Machine-learning estimates, not calculations

film of Mo3Al2C(100) (P4_132) on AlF3(01-12) (R-3c); ML-estimated r²SCAN+rVV10 (remark: this method failed a lab check: work of separation); work of separation 1 J/m2
film of TaSi2(10-11) (P6_422) on Ir(111) (Fm-3m); ML-estimated r²SCAN+rVV10; work of separation 4.8 J/m2
Li(110) on Li2O(111) (antifluorite structure); ML-estimated r²SCAN+rVV10 (remark: this method failed a lab check: a work of adhesion's change between two substrates); work of separation 0.4 J/m2
film of MoO2(101) (P4_2/mnm) on LiPd(0001) (P-6m2); ML-estimated r²SCAN+rVV10; work of separation 2.8 J/m2
film of Y3Ge4(001) (Cmcm) on WN(10-10) (P-6m2); ML-estimated r²SCAN+rVV10; work of separation 1.8 J/m2
film of W(111) (Pm-3n) on TaNi2(110) (I4/mmm); ML-estimated r²SCAN+rVV10; work of separation 5.2 J/m2
film of CoSi(100) (P2_13) on Pd3S(110) (Cmcm); ML-estimated r²SCAN+rVV10; work of separation 3.3 J/m2
SrMoO3(110) (cubic perovskite structure) with a Li(110) overlayer; ML-estimated r²SCAN+rVV10 (remark: this method has passed no lab check, and failed one on pairs that react); work of separation 1.6 J/m2
Pnma PdSi(111) on Im-3m Nb(100); ML-estimated r²SCAN+rVV10; work of separation 4.5 J/m2
film of HfRu(100) (Pm-3m) on HfB2(10-11) (P6/mmm); ML-estimated r²SCAN+rVV10; work of separation 4.5 J/m2
film of Ga(111) (Cmce) on WTe2(001) (Pmn2_1); ML-estimated r²SCAN+rVV10; work of separation 0.6 J/m2
film of PdTe(10-10) (P6_3/mmc) on HfGeTe4(010) (Cmc2_1); ML-estimated r²SCAN+rVV10 (remark: this method failed a lab check: work of separation); work of separation 0.4 J/m2